formula, space group, theory, result
BaZn3HgS7(011), "P-1, No. 2", ML-r²SCAN+rVV10, estimated gap at face 1.64 eV
MoCu13, "C2/m, No. 12", ML-r2SCAN, reflectance (450 nm) 64.4 %